Machine-learning estimates for possibly hypothetical materials:

| Crystal | Space group | Functional | Remark | Result |
|---|---|---|---|---|
| Sn4Ge4Se9O3 | P42/mnm | ML-r²SCAN+U+rVV10 | - | hole mass (in the ab plane) 0.90 m_e |
| CuBiCl2 | P-1 | ML-r²SCAN+SOC | - | conduction spin splitting 0.0 meV |
| PrCuSi3 | I4mm | ML-r2SCAN meta-GGA | - | widest phonon gap 30 cm-1 |
| LaCuAsF | P4/nmm | ML-r2SCAN meta-GGA | - | permittivity at 633 nm (ε2) 12.1 |
| YAu6Mg | Pmm2 | ML-r2SCAN meta-GGA | - | absorption of a small sphere in water (400 to 700 nm) 25.4 μm²/μm³ |
| tetragonal copper aluminum ditelluride (110) deposited on hafnium oxide (001) (Pbca) | - | ML-r²SCAN+rVV10 | - | interface dipole 0.13 eV |
| Bi2CuIrO6 | P-1 | ML-r²SCAN+U | - | resistivity times mean free path along best axis 103 ×10⁻¹⁶ Ω m² |
| V5Mo4Cr2 | P-1 | ML-r2SCAN meta-GGA | - | mean sound speed 3.35 km/s |
| La3Cu2Zn | P4/mmm | ML-r2SCAN meta-GGA | - | wavelength (dip in reflectance) 641 nm |
| glassy In–B–O–N (30.7 at.% In, 11.9 at.% B, 44.2 at.% O and 13.2 at.% N) | - | ML-r²SCAN+rVV10 | a learned potential made the glass | mean coordination of the cations 4.94 |
| P-4m2 AlInP2(100) [zincblende (110)] on Pm-3m BaSnO3(110), fit 4 | - | ML-r²SCAN+rVV10 with HSE06 band edges | - | conduction offset (film less substrate) 2.35 eV |
| Ba2MgPtAu | P4/nmm | ML-r2SCAN meta-GGA | - | interband ε2 (3 eV) 6.70 |